ML estimates for known or invented materials (not first-principles results)

[ML-r2SCAN+rVV10 with HSE06 band edges] ML HfSe2/Ir(111) interface (remark: this method failed a lab check): electron barrier height = 0.43 eV
[ML-r2SCAN] LaRu2Zn2C (P4/mmm): bulk modulus K = 157 GPa
[ML-r2SCAN] W3TiC2 (Pc): ΔHf = -0.33 eV/atom
[ML-r2SCAN] Th2SrNa2N4 (R-3m), point defect V_N^{0}, N-rich growth conditions: energy of formation = 3.44 eV
[ML-HSE06] silicon dicarbide (P42/mmc): predicted bandgap = 1.03 eV
[ML-r2SCAN+rVV10] yttrium(III) telluride (P21/m): modulus of rigidity = 18.5 GPa
[ML-r2SCAN] GaY3Se6 (Cmc21): bulk modulus K = 58 GPa
[ML-r2SCAN with hybrid band edges] amorphous Al0.5Si0.5O1.07N0.46 on Ge (remark: a learned potential made the glass; this method failed a lab check): conduction band discontinuity (barrier for electrons) = 3.21 eV